# Estimates from a network trained on simulations for real and hypothetical materials (not first-principles results)

| crystal | symmetry | system | theory | energy cost of swapping two nearby atoms [eV] |
|---|---|---|---|---|
| Bi2OSe2 | No. 129 | O–Se exchange defect, charge: 0 | ML-r²SCAN+rVV10 | 2.26 |
| strontium cerium copper oxide (Sr3CeCu2O8) | No. 38 | Ce–Sr exchange defect, charge: 0 | ML-r2SCAN | 0.46 |
| La4Si4O13 | No. 7 | Si–La exchange defect, charge: 0 | ML-r2SCAN | 5.37 |
| Ti4CrMnInAl | No. 160 | Mn–Al exchange defect, charge: 0 | ML-r2SCAN | 0.14 |
| AgAlS2 | I-42d | Ag and Al on each other's sites, charge: 0 | ML-r²SCAN+rVV10 | 2.11 |
| Y5Ge2O12 | No. 12 | Ge–Y exchange defect, charge: 0 | ML-r2SCAN | 2.57 |
| Sr2RuO5 | C2/c | Ru and O on each other's sites, charge: 0 | ML-r2SCAN | 6.45 |
| AgCu9In2 | P4/mmm | Ag and In on each other's sites, charge: 0 | ML-r2SCAN | -0.12 |